{"formula": "a-Te0.4As0.36S0.16Ge0.08", "xc": "ML-DFT-HSE06", "remark": "a learned potential made the glass", "predicted gap without tail states [eV]": 1.59}
{"formula": "Sr2MgAs2", "sg": "Cmc21", "case": "Y on Sr's site, in the growth that favours it most", "xc": "ML-r2SCAN+rVV10 with HSE06 band edges", "remark": "further charges may be stable", "formation energy with Fermi level in mid gap [eV]": 0.23}
{"formula": "Tl2ZrO5", "sg": "Pmmn", "xc": "ML-r2SCAN, quasi-harmonic to first order", "mean linear thermal expansion at 300 K by r2SCAN [10⁻⁶/K]": 7.4}
{"formula": "Sr3Mg3ZnCd2S9", "sg": "Pnma", "xc": "ML-r2SCAN+rVV10", "hole mass [m_e]": 1.63}